crystal, symmetry, functional, n(E ⊥ c) at 589 nm
As2SeTe2, R-3m, ML-r2SCAN+rVV10 shifted to the HSE06 gap, 5.8
Sr3Fe7RhO15, I41/a, ML-r2SCAN+U shifted to the HSE06 gap, 2.3
Ca2ScO3Cl, P4/nmm, ML-r2SCAN shifted to the HSE06 gap, 1.9
K5AtBr4, R-3m, ML-r2SCAN shifted to the HSE06 gap+SOC, 1.7
Ba3Fe2O6, I4/mmm, ML-r2SCAN shifted to the HSE06 gap, 2.2
Na6HfO5, I4mm, ML-r2SCAN shifted to the HSE06 gap, 1.7
CuAlS2, I-42d, ML-r2SCAN shifted to the HSE06 gap, 2.5
CaZnO2, R-3m, ML-r2SCAN shifted to the HSE06 gap, 2.0
Rb3YSb2O6, P-3m1, ML-r2SCAN shifted to the HSE06 gap, 2.0
K3O(AsO2), I4cm, ML-r2SCAN shifted to the HSE06 gap, 1.8
SrAl2Si2O8, P-4, ML-r2SCAN shifted to the HSE06 gap, 1.6